Estimates for ideal, clean interfaces

bct Pa(110)/TiSi$_{2}$(001) (Cmcm) interface / ML-estimated r2SCAN+rVV10 / work of separation W$_{sep}$: 3.45 J/m2
Fm-3m Au(111) on Fm-3m K2SiF6(110) / ML-estimated r2SCAN+rVV10 (remark: this method failed a lab check: work of separation) / work of separation W$_{sep}$: 0.31 J/m2
CsCl-type YAg(100)/rhombohedral Bi$_{2}$Se$_{3}$(0001) interface / ML-estimated r2SCAN+rVV10 (remark: this method failed a lab check: work of separation) / work of separation W$_{sep}$: 3.28 J/m2
cubic Rb$_{2}$TeCl$_{6}$(111)/trigonal La$_{2}$O$_{2}$Se(0001) interface / ML-estimated r2SCAN+rVV10 / work of separation W$_{sep}$: 0.49 J/m2
orthorhombic Rh$_{2}$O$_{3}$(001)/chalcopyrite CaGeN$_{2}$(100) interface / ML-estimated r2SCAN+rVV10 / work of separation W$_{sep}$: 3.81 J/m2
Fm-3m Cu(100) on I41/a CaZnF4(001) / ML-estimated r2SCAN+rVV10 (remark: this method failed a lab check: work of separation) / work of separation W$_{sep}$: 0.59 J/m2
ζ-Fe2N-type W$_{2}$C(101)/CuAu-type NbIr(110) interface / ML-estimated r2SCAN+rVV10 / work of separation W$_{sep}$: 5.25 J/m2
R-3m PdCoO2(01-15) on Fm-3m NaBr(100) / ML-estimated r2SCAN+rVV10 (remark: this method failed a lab check: work of separation) / work of separation W$_{sep}$: 0.69 J/m2
body-centered cubic Nb(110)/hexagonal ScB$_{2}$(10-11) interface / ML-estimated r2SCAN+rVV10 / work of separation W$_{sep}$: 4.01 J/m2
orthorhombic Ca$_{2}$Ge(001)/ferroelectric orthorhombic HfO$_{2}$(100) interface / ML-estimated r2SCAN+rVV10 / work of separation W$_{sep}$: 1.23 J/m2
C49 ZrSi$_{2}$(010)/monoclinic V$_{2}$O$_{5}$(001) interface / ML-estimated r2SCAN+rVV10 (remark: this method failed a lab check: work of separation) / work of separation W$_{sep}$: 2.84 J/m2
tetragonal Ti$_{4}$O$_{5}$(001)/cubic SiC$_{2}$N$_{4}$(100) interface / ML-estimated r2SCAN+rVV10 (remark: this method failed a lab check: work of separation) / work of separation W$_{sep}$: 1.69 J/m2